Estimates, from a fitted model

# ML-estimated energy gap [eV]; ML-estimated highest zone-centre phonon frequency [meV]
Rb2SeI6, 1.27 23.2
Rb2Ga2S5, 3.04 55.3
ZnAgIO (Pna21), 2.76 70.7
BaZnB2O5, 4.52 175
BaCl0.5Br1.5O7H2, 5.35 222
KCa2Ta3O10, 3.91 113
PbSe0.9O0.1, 0.30 8.72
Tl2BaP2S6, 2.93 71.0
Sr3Bi1.06N0.873S0.097O0.05, 0.88 36.7
Sn2VP3O12, 2.52 150
Ca2ZnWO6, 3.61 103
CaGe4O9, 5.01 113
SnS1.01Se0.99, 1.58 39.8
Ba2Sb2Se3O2, 1.74 75.9
Cd3AsS4I, 2.47 46.2
K1.8Na0.2BaP2S6, 3.85 72.6
Cu0.5Cd0.5TiO3, 2.40 94.2
CsCa0.7Eu0.3Cl3, 3.97 34.1
Zn0.64Be0.36Se, 3.52 62.3
Li0.99K0.01F, 12.71 41.4
Cu3Sb0.95Y0.05Se3, 1.04 29.4
PbNi(CN)4, 3.27 297
Cs1.7Rb0.3ZnSb4S8, 2.16 46.3
Zn0.3Ca0.7Mg2N2, 2.91 77.1